Source of all values: a machine-learned model estimating the named method's output, not calculations or measurements. Some random noise has been added.

For Na at an interstitial site and interstitial O in adjacent positions in the germanium lattice (remark: all defects neutral), the defect-defect binding energy expected from ML-estimated HSE06 is 0.8 eV.
For a single Hf interstitial at the boundary between SiGe(001) and a film of IrSi (remark: an idealized interface), ML-estimated r2SCAN gives the segregation energy (best interface site versus semiconductor bulk, negative values favour pile-up) as -2.5 eV.
The ML-estimated HSE06 functional places the binding energy (cost of moving the two defects far apart, all species neutral) for the first-neighbour pair formed by Ru on the Si sublattice and the Br-on-C substitution in SiC (F-43m) at 3.1 eV.
The ML-estimated HSE06 prediction for the association energy (energy released on pairing, with all species neutral) of the nearest-neighbour pair of Sb on the Te sublattice and an extra Zn atom between lattice sites in CdTe is 1.4 eV.
For the relaxed adhesion energy (work per area to split the interface, minimized over which surface keeps the impurity) of the interface between In(101) and ZrC(001) (rock salt structure) containing an amount of Cl equivalent to 1.00 ML (remark: this method has passed no lab check, and failed one on pairs that react), ML-estimated r2SCAN+rVV10 yields about 0.68 J/m2.
